crystal & space group & method & result \\
\hline
BaPt(VO4)2 & C2/m, #12 & ML-r2SCAN & static dielectric constant ε0 11.1 \\
UFeSe & Pnma, #62 & ML-r2SCAN & compression modulus 79 GPa \\